Within ML-r2SCAN+U, triclinic Co₃NiBr₈ (P1, #1) is found to have a B0 of 15.0 GPa.